Within ML-DFT (r2SCAN), the TaNi2/GaAs(100) interface is found to have an interface energy E_int of 1.10 J m⁻².
the VB/Ga2AsSb(001) interface was studied in ML-DFT (r2SCAN), where its interface energy E_int equals 2.12 J m⁻².